Learned estimates of DFT results for real and hypothetical materials (not calculations).

ML-r²SCAN shifted to the HSE06 gap run on RbSbS2 (C2/c) finished: direct-transition absorption coefficient α(589 nm) = 0 per μm
ML-r²SCAN shifted to the HSE06 gap run on NaMg2F5 (Cmcm) finished: direct-transition absorption coefficient α(589 nm) = 0 per μm
ML-r²SCAN shifted to the HSE06 gap run on LaNbO3 (Pnma) finished: direct-transition absorption coefficient α(589 nm) = 24 per μm
ML-r²SCAN shifted to the HSE06 gap run on Ba2MgCrN4 (Pmmn) finished: direct-transition absorption coefficient α(589 nm) = 1 per μm
ML-r²SCAN+rVV10 shifted to the HSE06 gap run on C16H14Hf4O2 (P-1) finished: direct-transition absorption coefficient α(589 nm) = 0 per μm
ML-r²SCAN shifted to the HSE06 gap run on BaPb(IO3)4 (Pnnm) finished: direct-transition absorption coefficient α(589 nm) = 0 per μm
ML-r²SCAN+rVV10 shifted to the HSE06 gap run on K3Co4Cu2Cl9 (P1) finished: direct-transition absorption coefficient α(589 nm) = 0 per μm
ML-r²SCAN+rVV10 shifted to the HSE06 gap run on C10H24AlNO (P-1) finished: direct-transition absorption coefficient α(589 nm) = 0 per μm